Estimated by a model fitted to DFT

1. Fm-3m Pt(111) on Fm-3m Al(100): ML-estimated r2SCAN+rVV10 interfacial work of separation 4.94 J/m2
2. P63/mmc Cr2AlC(0001)/R-3m Pt2Te3(0001) interface: ML-estimated r2SCAN+rVV10 interfacial work of separation 2.32 J/m2
3. I4/mcm Ni2B(110)/P-421m BaS3(100) interface: ML-estimated r2SCAN+rVV10 (remark: this method failed a lab check: work of separation) interfacial work of separation 2.43 J/m2
4. Fd-3m Bi2Ru2O7(111)/P-3m1 La2O2S(0001) interface: ML-estimated r2SCAN+rVV10 (remark: this method failed a lab check: work of separation) interfacial work of separation 1.03 J/m2
5. P4132 Mo3Al2C(100) on Pm-3m ZrRh3(111): ML-estimated r2SCAN+rVV10 interfacial work of separation 4.56 J/m2
6. P63/mmc V2GaC(0001) on F-43m InP(111)B: ML-estimated r2SCAN+rVV10 (remark: this method failed a lab check: work of separation) interfacial work of separation 3.82 J/m2
7. I-42m Zr3GeO8(001)/Fm-3m SrCl2(110) interface: ML-estimated r2SCAN+rVV10 interfacial work of separation 0.59 J/m2
8. P6/mmm NbB2(11-20)/P63/mmc Ta4AlC3(0001) interface: ML-estimated r2SCAN+rVV10 interfacial work of separation 4.76 J/m2
9. P6/mmm CoSn(0001)/F-43m CdTe(111)B interface: ML-estimated r2SCAN+rVV10 (remark: this method failed a lab check: work of separation) interfacial work of separation 1.64 J/m2
10. R-3m PtTe(0001) on Pnma CaH2(001): ML-estimated r2SCAN+rVV10 (remark: this method failed a lab check: work of separation) interfacial work of separation 0.5 J/m2
11. Pm-3m Pd3Sn(110) on R-3m Ba3V2O8(01-12): ML-estimated r2SCAN+rVV10 (remark: this method failed a lab check: work of separation) interfacial work of separation 0.94 J/m2
12. Fd-3m ZnRh2O4(110)/P21/c SrBiO3(010) interface: ML-estimated r2SCAN+rVV10 interfacial work of separation 2.35 J/m2
13. P63/mcm Ti5Si3(10-11)/Fm-3m CaF2(110) interface: ML-estimated r2SCAN+rVV10 (remark: this method failed a lab check: work of separation) interfacial work of separation 1.13 J/m2
14. Pm-3m YAg(110)/P-3m1 SrMg2N2(0001) interface: ML-estimated r2SCAN+rVV10 (remark: this method failed a lab check: work of separation) interfacial work of separation 1.48 J/m2
15. Ce(001)/ζ-Fe2N-type W2C(111): ML-estimated r2SCAN+rVV10 (remark: this method has passed no lab check, and failed one on pairs that react) interfacial work of separation 3.72 J/m2
16. I41/amd Mo2N(101)/F-43m CdS(110) interface: ML-estimated r2SCAN+rVV10 (remark: this method failed a lab check: work of separation) interfacial work of separation 2.36 J/m2
17. P63/mmc Co(10-10)/Pna21 BiInO3(010) interface: ML-estimated r2SCAN+rVV10 (remark: this method failed a lab check: work of separation) interfacial work of separation 1.72 J/m2
18. Pm-3m TmAu(111)/Fm-3m HoTe(100) interface: ML-estimated r2SCAN+rVV10 interfacial work of separation 1.54 J/m2
19. Pm-3m NdCd(110) on Pnma Ir3Si4(100): ML-estimated r2SCAN+rVV10 interfacial work of separation 2.71 J/m2
20. I-42d CdSnAs2(100)/Pbcn Rh2S3(100) interface: ML-estimated r2SCAN+rVV10 interfacial work of separation 0.92 J/m2
21. Pnma LaAsTe(001) on F-43m ZnSe(100): ML-estimated r2SCAN+rVV10 interfacial work of separation 0.83 J/m2
22. P63/mmc Mg(0001)/Pnnm InS(010) interface: ML-estimated r2SCAN+rVV10 (remark: this method failed a lab check: work of separation) interfacial work of separation 1.24 J/m2
23. Cmcm SrSn(111) on P63/mmc Pt2B(0001): ML-estimated r2SCAN+rVV10 interfacial work of separation 2.54 J/m2
24. Fd-3m MgCu2(111)/P3121 AlPO4(0001) interface: ML-estimated r2SCAN+rVV10 (remark: this method failed a lab check: work of separation) interfacial work of separation 2.2 J/m2